# Output of a DFT surrogate

Within ML-r2SCAN+rVV10, InAg2PtBr8 (P2/m, No. 10) is found to have a plasma frequency of 1.35 eV.

Within ML-r2SCAN, from the Fermi surface, Y2CoGa8 (P1, No. 1) is found to have an average plasma frequency ω_p of 3.82 eV.

Sc4PdMg2Ga (R-3m) was studied in ML-r²SCAN, where its plasma frequency equals 3.10 eV.

Sr3Ca4Ag18Sn7Ru (P4/mmm, No. 123) was studied in ML-r²SCAN, where its plasma frequency equals 3.58 eV.

WNi4In (F-43m) was studied in ML-r²SCAN, where its plasma frequency equals 3.18 eV.

Within ML-r²SCAN, Zr8Sc12Si10N5 (R-3m, No. 166) is found to have a plasma frequency of 1.93 eV.

Within ML-r²SCAN, Au5Ga (Cmmm, No. 65) is found to have a plasma frequency of 7.17 eV.

NbMn3In4 (P4/mmm) was studied in ML-r²SCAN, where its plasma frequency equals 3.18 eV.